Learned estimates of DFT results for known or invented materials (not calculations):

Task: estimate the ML-r²SCAN result for 12R-Ru$_3$ZrBa$_4$O$_{12}$.
Answer: hole mass 5.0 m_e

Q: What does ML-r²SCAN give for SrBiO$_2$Cl (space group Pnma) (at 300 K)?
A: The isotopically pure lattice thermal conductivity is 2.03 W/(m K).

Task: estimate the ML-r²SCAN+rVV10 result for Zn$_2$MgTe$_3$ (space group P3).
Answer: shear modulus 19.2 GPa

Task: estimate the ML-r²SCAN+rVV10 with HSE06 band edges result for Pr$_2$O$_3$(110) [Ia-3] covered by Dy$_2$O$_3$(110) [Ia-3] (remark: 4f levels left out).
Answer: valence offset (film less substrate) -0.13 eV

Q: What does ML-r²SCAN give for VH$_2$ on top of CdSe(10-10)?
A: The interface energy is 0.98 J/m².

Q: What does an ML model of a dielectric-dependent hybrid + spin-orbit coupling give for YAl0.5In0.5O3/La0.5Y0.5Al0.25Sc0.75O3 on LaScO3(001) (remark: this method failed a lab check)?
A: The hole barrier from the first layer into the second is -0.13 eV.

Q: What does ML-r²SCAN give for Ti$_2$ScLiO$_6$ (space group Pmc2$_1$)?
A: The mean electron mass is 4.7 electron masses.

Q: What does ML-r²SCAN+rVV10 give for Mg$_2$Rb$_2$SbN (space group P-62m)?
A: The estimated band gap is 0.86 eV.

Q: What does ML-r²SCAN give for Ag(NO3)2 (space group C2/c)?
A: The static permittivity is 9.5.

Q: What does ML-r²SCAN+U, with HSE06's ε∞ give for MoFeSbO$_6$ (space group P4$_2$nm)?
A: The static permittivity is 19.3.

Q: What does ML-r²SCAN+rVV10 give for ordered Hf$_{1.5}$Ti$_{1.5}$N$_4$ (space group Pm-3m)?
A: The estimated band gap is 0.00 eV.

Q: What does ML-r²SCAN give for a (130)-oriented surface of ZnYKTe$_3$ (space group Cmcm)?
A: The ionization potential is 4.88 eV.

Task: estimate the ML-r²SCAN+rVV10 result for amorphous In55Ga19Zn17W9 oxide (remark: a learned potential made the glass).
Answer: density 6.51 g/cm³

Task: estimate the ML-HSE result for ReNa$_2$O$_4$ (space group P3).
Answer: estimated band gap 2.03 eV

Q: What does ML-HSE give for Y2MoO5(O2) (space group Cc)?
A: The estimated band gap is 3.53 eV.

Q: What does ML-r²SCAN give for Co$_5$Ru (space group C2/m)?
A: The energy of formation is 0.11 eV per atom.